ML-r2SCAN+rVV10 predicts that rubidium tantalate (RbTaO3) (C2/m) has an E_form of -2.9 eV/atom.
ML-r2SCAN+rVV10 predicts that Cs3Ca3Sn3P7 (P-4) has an E_form of -0.7 eV/atom.